Estimates from a network trained on simulations:

ML-r2SCAN+SOC predicts that rhombohedral BaIn<sub>2</sub>P<sub>2</sub> (R-3m) has a coefficient α of the linear-in-k spin splitting in the conduction band of 0.0000 eV Å.
ML-r2SCAN+SOC gives Fe4SnPdPb4O13 (I-4) a coefficient α of the linear-in-k spin splitting in the conduction band of 0.2015 eV Å.